Machine-learning estimates, not calculations

{"compound": "P63/mmc C(0001) on P6/mmm ThNi2(0001)", "method": "surrogate r2SCAN+rVV10", "ideal work of separation [J m⁻²]": 0.7}
{"compound": "CoPt (001) (P4/mmm)/ZnAl2Te4 (100) (I-4)", "method": "surrogate r2SCAN+rVV10", "remark": "this method failed a lab check: work of separation", "ideal work of separation [J m⁻²]": 1.9}
{"compound": "Zr5Al3C (10-11) (P63/mcm)/YSi2 (103) (I41/amd)", "method": "surrogate r2SCAN+rVV10", "ideal work of separation [J m⁻²]": 2.8}
{"compound": "I41/amd ThCl4(101) on I4/mcm SrS2(112)", "method": "surrogate r2SCAN+rVV10", "ideal work of separation [J m⁻²]": 0.7}